Output of a DFT surrogate for known or invented materials (not calculations).

[ML-r2SCAN meta-GGA] Ca2Au3Ag [#8]: λ_dip (reflectance) = 731 nm
[ML-r2SCAN+rVV10] AuSb4 [#14]: λ_dip (reflectance) = 581 nm
[ML-r2SCAN meta-GGA] TiIrO4 [#65]: λ_dip (reflectance) = 624 nm
[ML-r2SCAN meta-GGA] Ca4Y4Zn5Ir2Ru [#123]: λ_dip (reflectance) = 462 nm
[ML-r2SCAN meta-GGA] La3NO2 [#71]: λ_dip (reflectance) = 476 nm
[ML-r2SCAN meta-GGA] YZn2Ga2 [#139]: λ_dip (reflectance) = 486 nm
[ML-r2SCAN meta-GGA] Zr3AuNi2 [#123]: λ_dip (reflectance) = 470 nm
[ML-r2SCAN+rVV10] Cu19Sn20I [P4/mbm]: λ_dip (reflectance) = 542 nm
[ML-r2SCAN meta-GGA] TlCu5 [#65]: λ_dip (reflectance) = 485 nm
[ML-r2SCAN meta-GGA] Zn3Ga2W3 [#63]: λ_dip (reflectance) = 531 nm
[ML-r2SCAN meta-GGA] Ca4Pd7Bi6 [#229]: λ_dip (reflectance) = 491 nm
[ML-r2SCAN meta-GGA] Cd4SeF3 [P2/c]: λ_dip (reflectance) = 506 nm